a Cu₂As/c-BN(110) stack was studied in ML-r2SCAN with HSE06 band edges (remark: this method failed a lab check), where its Schottky barrier height for electrons equals 2.68 eV.

Within ML-r2SCAN with HSE06 band edges, a NbN/GaAs(100) stack (remark: this method failed a lab check) is found to have a Schottky barrier height for electrons of 0.79 eV.

Ca5Ag3 on AlN(000-1) was studied in ML-r2SCAN with HSE06 band edges (remark: this method failed a lab check), where its Schottky barrier height for electrons equals 2.48 eV.

Within ML-r2SCAN with HSE06 band edges, RhPb2 on H-terminated diamond(001) (remark: this method failed a lab check) is found to have a Schottky barrier height for electrons of 4.91 eV.

YIr2 on SiGe(110) was studied in ML-r2SCAN with HSE06 band edges (remark: this method failed a lab check), where its Schottky barrier height for electrons equals 0.65 eV.

Within ML-r2SCAN with HSE06 band edges, NiAl on Ge(111) (remark: this method failed a lab check) is found to have a Schottky barrier height for electrons of 0.56 eV.

a RhPb₂/In₂AsP(001) stack was studied in ML-r2SCAN with HSE06 band edges (remark: this method failed a lab check), where its Schottky barrier height for electrons equals 0.03 eV.

RuZn3 on 6H-SiC(0001) was studied in ML-r2SCAN with HSE06 band edges (remark: this method failed a lab check), where its Schottky barrier height for electrons equals 1.27 eV.

Within ML-r2SCAN with HSE06 band edges, TiOs on InP(110) (remark: this method failed a lab check) is found to have a Schottky barrier height for electrons of 0.23 eV.

Within ML-r2SCAN with HSE06 band edges, TiAl3 on H-terminated diamond(001) (remark: this method failed a lab check) is found to have a Schottky barrier height for electrons of 4.90 eV.

an YRh₅/GaN(0001̄) stack was studied in ML-r2SCAN with HSE06 band edges (remark: this method failed a lab check), where its Schottky barrier height for electrons equals 0.67 eV.

an YPd₃/InAlAs₂(110) stack was studied in ML-r2SCAN with HSE06 band edges (remark: this method failed a lab check), where its Schottky barrier height for electrons equals 0.56 eV.

Within ML-r2SCAN with HSE06 band edges, a HfH₂/AlN(0001̄) stack (remark: this method failed a lab check) is found to have a Schottky barrier height for electrons of 2.35 eV.

a Ta₅Si₃/ZnO(0001̄) stack was studied in ML-r2SCAN with HSE06 band edges (remark: this method failed a lab check), where its Schottky barrier height for electrons equals 0.02 eV.

a Rh₃Te₂/Ge(110) stack was studied in ML-r2SCAN with HSE06 band edges (remark: this method failed a lab check), where its Schottky barrier height for electrons equals 0.67 eV.

Within ML-r2SCAN with HSE06 band edges, an ErSi/AlN(0001̄) stack (remark: this method failed a lab check; 4f levels left out) is found to have a Schottky barrier height for electrons of 2.67 eV.